Estimates, from a fitted model

ML-estimated volume per atom [Å³]:
Cu₂Sc₃W intermetallic: 17.83
PrKSnSe₄ (praseodymium potassium tin selenide): 30.8
Rb₂Pm₂Pr₂O₇ (rubidium promethium praseodymium oxide): 17.76
Bi₅.₉Sb₀.₁Br₇: 34.4
RbNb₄Br₁₁ (rubidium niobium bromide): 26.9
EuIrMg: 22.1
ScSb2Pd: 21.4
Si₄Sb₃: 24.8